# Estimates from a network trained on simulations for known or invented materials (not first-principles results)

Within ML-r2SCAN meta-GGA, MoPb on top of amorphous HfO$_2$ (remark: a learned potential made the glass) is found to have a unrelaxed work of separation of 0.31 J/m².